Output of a DFT surrogate for possibly hypothetical materials (not simulated directly):

Ba₂SeI₂ [No. 166] was studied in ML-HSE06+D3, where its estimated band gap equals 3.7 eV. Within ML-r²SCAN+U, FeTa₂Ac₃O₉ [No. 225] is found to have an energy of formation of -3.2 eV per atom. the Ga₂ScN₃ (310) surface [No. 36] (from the bulk band edges) was studied in ML-r2SCAN, where its ionization potential equals 5.1 eV. Ru₅WY₂B₂ [No. 127] was studied in ML-r2SCAN, where its plasma frequency equals 3.4 eV. Within ML-r²SCAN with HSE06 band edges, a MoNi₃/3C-SiC(110) Schottky junction (remark: this method failed a lab check) is found to have an electron barrier of 0.6 eV. Zr₅AuAs₄ [No. 157] was studied in ML-r2SCAN, where its bulk modulus equals 126 GPa. a Nb₃Ir/AlGaN₂(10-10) Schottky junction was studied in ML-r²SCAN with HSE06 band edges (remark: this method failed a lab check), where its electron barrier equals 1.7 eV. Within ML-r²SCAN+rVV10 with HSE06 band edges, Ba(110) on Li-ended LiAlO2(101) (γ-LiAlO2 structure) is found to have an electron barrier of 0.8 eV. Within ML-r2SCAN, Ta₂V₂SbRu₄Pt₃ [No. 11] is found to have an energy of formation of -0.5 eV per atom. Within ML-r²SCAN with HSE06 band edges, a Li-for-Zn substitution in ordered ZnSe₀.₈S₀.₂ [No. 160] (remark: further charges may be stable) is found to have a transition level above valence band (0/-1) of 0.1 eV. Within ML-r2SCAN, the Au₂ZnGeN₄ (010) surface [No. 33] is found to have an adsorption energy of CO by r2SCAN of -1.0 eV. AlBaSi₅O₂N₇ [No. 1] was studied in ML-r2SCAN (remark: without LO-TO splitting), where its top optical phonon equals 1126 cm⁻¹. Fm-3m PrH2(111) on P21/c As2S3(010) was studied in ML-r²SCAN+rVV10 with HSE06 band edges (remark: this method failed a lab check; 4f levels left out), where its electron barrier equals 1.1 eV. the tetragonal Ga₂AsP(112) [zincblende (110)]/cubic Sc₂O₃(100) interface was studied in ML-r²SCAN+rVV10 with HSE06 band edges, where its valence offset (film less substrate) equals 3.1 eV. PH₅CN₂O₃ [No. 14] was studied in ML-r²SCAN+rVV10, where its mean electron mass equals 4 electron masses. Au₂BaO₄ [No. 87] was studied in ML-r2SCAN, where its static permittivity equals 10. U₃PbTl₄O₁₂ [No. 229] was studied in ML-r2SCAN, where its hole mass equals 3 m_e. A Ca-for-Ba substitution in BaAs₂O₆ [No. 15] was studied in ML-HSE06 (remark: further charges may be stable), where its transition level above valence band (0/-1) equals 4.4 eV. the β-(Al₀.₇₅Ga₀.₂₅)₂O₃/β-AlIn₀.₂₅Ga₀.₇₅O₃ heterojunction on a (010) β-Al₀.₇₅Ga₁.₂₅O₃ substrate was studied in an ML model of a dielectric-dependent hybrid+SOC (remark: this method failed a lab check), where its electron barrier from the first layer into the second equals -0.9 eV. Within ML-r²SCAN+rVV10, a neutral Ca vacancy defect in CaTe (calcium monotelluride) [No. 225] (Ca-rich chemical potentials) is found to have a defect formation energy of 6.0 eV. amorphous Sc47Ca45Ni8 oxide was studied in ML-r²SCAN+rVV10 (remark: a learned potential made the glass), where its Young's modulus equals 98 GPa. Sr₇GaSi₁₄Ni₁₅Sn [No. 43] was studied in ML-r2SCAN, where its plasma energy in r2SCAN equals 3.0 eV. PtTe₂ monolayer/AuIn₂(111) was studied in ML-r²SCAN+rVV10, where its unrelaxed work of separation equals 0.6 J/m². Within ML-r²SCAN+rVV10, the (211) surface of ZrGe8Si3Se24 [P1] is found to have a surface energy of 0.5 J/m². a Eu/Ga₂AsP(001) Schottky junction was studied in ML-r2SCAN, where its interface energy equals -2.8 J/m². Ga₇La₈TeO₂₄ [No. 2] was studied in ML-HSE06, where its estimated band gap equals 0.9 eV. the Ba₀.₅Sr₀.₅Ti₀.₅Ge₀.₅O₃/KNb₀.₅Sb₀.₅O₃ heterojunction on a (001) SrTiO₃ substrate was studied in an ML model of a dielectric-dependent hybrid+SOC (remark: this method failed a lab check), where its hole barrier from the first layer into the second equals 0.6 eV. Within ML-DD-RSH-CAM, O vacancy in Y2Si4O11 [P-1] (remark: further charges may be stable) is found to have a transition level above valence band (0/-1) of 8.3 eV. Within ML-r2SCAN, ordered Hf₀.₅Ti₀.₅In [No. 123] is found to have a bulk modulus of 103 GPa. Ba7V4O17 [R-3m] was studied in ML-PBEsol, where its static permittivity equals 19. The (010) surface plane of In₂Te₃ (diindium tritelluride) [No. 43] was studied in ML-r²SCAN+rVV10, where its ionization potential equals 5.3 eV. Within ML-r²SCAN+rVV10 with HSE06 band edges, cubic Li₃Sb(100) contacted by β-Mo₂N(001) (remark: this method failed a lab check) is found to have an electron barrier of 0.6 eV.